Estimates for ideal, clean interfaces

a MgPd (110)/Mg (10-11) stack was studied in ML-estimated r2SCAN+rVV10, where its work per unit area to separate the interface into two free surfaces equals 1.95 J m⁻².

Pb (001) on a B-terminated ReB2 (0001) substrate was studied in ML-estimated r2SCAN+rVV10 (remark: this method has passed no lab check, and failed one on pairs that react), where its reversible work per unit area to separate the interface into two free surfaces equals 0.92 J m⁻².

Within ML-estimated r2SCAN+rVV10, a Rh (110)/AgScO2 (0001) stack (remark: this method failed a lab check: work of separation) is found to have a work per unit area to separate the interface into two free surfaces of 2.32 J m⁻².

a Ti2AlC (0001)/Mo (100) stack was studied in ML-estimated r2SCAN+rVV10, where its work per unit area to separate the interface into two free surfaces equals 4.4 J m⁻².

a TiAl3 (101)/TaN (10-10) (P-6m2) stack was studied in ML-estimated r2SCAN+rVV10, where its work per unit area to separate the interface into two free surfaces equals 2.72 J m⁻².

Within ML-estimated r2SCAN+rVV10, a Pd3Te2 (021)/TiGa3 (101) stack is found to have a work per unit area to separate the interface into two free surfaces of 2.45 J m⁻².

a Ru (0001)/InP (110) stack was studied in ML-estimated r2SCAN+rVV10 (remark: this method failed a lab check: work of separation), where its work per unit area to separate the interface into two free surfaces equals 2.9 J m⁻².

a PrCd (100)/HfB12 (100) stack was studied in ML-estimated r2SCAN+rVV10, where its work per unit area to separate the interface into two free surfaces equals 3.85 J m⁻².

Within ML-estimated r2SCAN+rVV10, a LaSe (100)/CaNb2O4 (100) stack (remark: this method failed a lab check: work of separation) is found to have a work per unit area to separate the interface into two free surfaces of 0.94 J m⁻².

Within ML-estimated r2SCAN+rVV10, a Pt2B (0001)/cubic C (111) stack (remark: this method failed a lab check: work of separation) is found to have a work per unit area to separate the interface into two free surfaces of 4.37 J m⁻².

Within ML-estimated r2SCAN+rVV10, a VN (100)/TaRu (111) stack is found to have a work per unit area to separate the interface into two free surfaces of 3.27 J m⁻².

Within ML-estimated r2SCAN+rVV10, a Zr2Ni (101)/PbSe (110) stack (remark: this method failed a lab check: work of separation) is found to have a work per unit area to separate the interface into two free surfaces of 2.55 J m⁻².

P4/mmm MnPt(101) on I4/mcm Co2B(110) was studied in ML-estimated r2SCAN+rVV10, where its work per unit area to separate the interface into two free surfaces equals 3.7 J m⁻².

a PdCoO2 (0001)/CuAl2 (110) stack was studied in ML-estimated r2SCAN+rVV10, where its work per unit area to separate the interface into two free surfaces equals 5.65 J m⁻².

Within ML-estimated r2SCAN+rVV10, a ZrSiSe (001)/ZrPtGe (100) stack is found to have a work per unit area to separate the interface into two free surfaces of 1.89 J m⁻².

Within ML-estimated r2SCAN+rVV10, a RuO2 (101)/Cu2O (110) stack (remark: this method failed a lab check: work of separation) is found to have a work per unit area to separate the interface into two free surfaces of 1.38 J m⁻².